These calculated values have been blurred a little, so none is exact.

The table lists the approximate r2SCAN+rVV10 with HSE06 band edges electron barrier from the lower sheet into the upper for the 2D heterostructure Bi<sub>2</sub>Te<sub>2</sub>Se/SnS as -1.81 eV.
Based on approximate DFT-r2SCAN, the migration barrier (within the (0 0 1) plane) for diffusion of interstitial molybdenum in tungsten(IV) selenide (P6<sub>3</sub>/mmc, No. 194, bulk 2H, +2 charge state, unpaired electrons: 4) (remark: r2SCAN's barrier changed by -0.13 eV from the smaller supercell to the larger, so it may not be converged in the cell's size) is estimated at 1.52 eV.
If approximate DFT-HSE06 is used for H migration by the interstitial mechanism in Ge (Fd-3m, diamond-cubic, charge +1), the resulting migration barrier (in all three dimensions) is about 1.0 eV.
For Zr<sub>Hf</sub>–W<sub>Hf</sub> in m-hafnium(IV) oxide, approximate DFT-HSE06 gives the transition level above valence band (+1/0) as 3.90 eV.
For a system consisting of Tl in place of Ge or Si at the interface of Ge on Si(001) (1.69×10¹⁴ per cm²), the approximate DFT-HSE06 partition energy (inside Ge less inside Si) is about -0.59 eV.
Evaluating the segregation energy (from the interior of GaSb) for Zn_Ga at the InAs/GaSb(001) interface (1.33×10¹⁴/cm²) with approximate DFT-r2SCAN gives -0.07 eV.
The entry for O_As at the Al<sub>0.5</sub>Ga<sub>0.5</sub>As/GaAs(001) interface (1.56×10¹⁴/cm²) records the approximate DFT-HSE06 energy relative to the main interface site (in place of As, in the second atomic layer of Al0.5Ga0.5As) as 0.00 eV.
At the approximate DFT-r2SCAN level, the segregation energy (from the interior of InP) for Al incorporated on Ga or In sites at the In<sub>0.5</sub>Ga<sub>0.5</sub>As/InP(001) heterojunction interface (1.43×10¹⁴/cm²) is -0.1 eV.
Question: For the Mo Σ13(510) GB with the atoms at its large-volume site and its small-volume site removed, what is the segregation energy per defect in approximate r2SCAN (Ansatz, on a learned potential's structure, mesh ang: 32)? Answer: about -3.1 eV.
Evaluating the electron barrier from the lower sheet into the upper for the 2D heterostructure PbI<sub>2</sub>/MgAl<sub>2</sub>Se<sub>4</sub> with approximate r2SCAN+rVV10 with HSE06 band edges gives -0.72 eV.
We consider Al<sub>Si</sub>–Al<sub>Si</sub> in 4H-carborundum, for which the approximate DFT-HSE06 transition level above valence band (0/-1) is 0.1 eV.
Question: For Li<sub>i</sub>–Sr<sub>Hf</sub> in baddeleyite-type hafnium(IV) oxide (remark: the host may rearrange around Sr_Hf(0)), what is the binding energy (positive if they attract) (between neutral defects) in approximate DFT-HSE06? Answer: 4.2 eV.
For a system consisting of an amorphous Ti<sub>0.50</sub>(Si,Ge)0.50 contact on Si<sub>0.5</sub>Ge<sub>0.5</sub> (sample 16) with B next to 3 Ti, 2 Ge and 4 Si atoms at void site 2 of the film, the approximate HSE06 (Ansatz, unrelaxed, k points: 2) shift of the electron barrier is about -0.2 eV.
Result for In<sub>Ga</sub>–Ge<sub>Ga</sub> in gallium mononitride, approximate DFT-r2SCAN level, lowest energy found relative to the nearest pair (charge +1, 4.5 Å apart): 0.43 eV.
Approximate r2SCAN+rVV10 with HSE06 band edges predicts the hole barrier from the lower sheet into the upper for the 2D heterostructure PtSeS/W<sub>0.25</sub>Mo<sub>0.75</sub>Te<sub>2</sub> (remark: this method failed a lab check: barrier for holes) to be about 1.5 eV.
Approximate DFT-r2SCAN puts the segregation energy per defect for a Σ11(113) grain boundary in Cu with O in hole 1 and C for its roomy atom at about -0.67 eV.
